formula & symmetry & case & functional & remark & result \\
\hline
CoSi2Sn2S2 & C2/m & (20-1) surface & an ML model of the study of adsorption in HSE06+D4 (starting from r²SCAN+rVV10's structures) & - & ΔE_ads(CO) at the HSE06-D4 level -0.73 eV \\
largely disordered PtTi on top of a-HfSiO4 & - & - & ML-r2SCAN meta-GGA & a learned potential made the glass & work of adhesion W_ad for rigid separation 2.80 J m⁻² \\
crystalline W3TaN4 on top of a-HfO2 & - & - & ML-r2SCAN meta-GGA & a learned potential made the glass; this method failed a lab check & WF_eff 4.75 eV \\
monoclinic BaPt2P3 & P21/c, monoclinic & Sb_{P}, in the growth that favours it most & ML-r²SCAN with HSE06 band edges & further charges may be stable & formation energy with the Fermi level at midgap 0.50 eV \\
AlAs(110) with a HfNi2Si2 overlayer & - & - & ML-r2SCAN meta-GGA & - & energy per unit interface area 1.33 J m⁻² \\
monolayer BiOBr on Bi(01-12) & - & - & ML-r²SCAN+rVV10 with HSE06 band edges & this method failed a lab check & Φ_Bn -0.34 eV \\
TlCa15YSi7O32 & Pm & - & ML-PBE0 & - & E_f -3.05 eV/atom \\
Pm-3m PdCu3(100) on P2/c ScTaO4(110) & - & - & ML-r²SCAN+rVV10 & this method failed a lab check & interface separation energy 1.10 J m⁻² \\
amorphous La60H40 at 2.067 g/cm³ & - & - & ML-r²SCAN+rVV10 & a learned potential made the glass & tensile modulus 41.4 GPa \\
amorphous Al53Si47 oxynitride with 32% N & - & - & ML-HSE06 hybrid DFT & a learned potential made the glass & estimated electronic band gap taking tail states into account 4.39 eV \\
crystalline TaC on top of a-HfSiO4, interfacial oxygen 4.5 nm⁻² & - & - & ML-r2SCAN meta-GGA & a learned potential made the glass; this method failed a lab check & WF_eff 5.79 eV \\
monoclinic Mg3Ga2P4(10-1) slab & C2/c, monoclinic & from the bulk band edges & ML-HSE06 hybrid DFT & - & VBM depth below vacuum 4.71 eV \\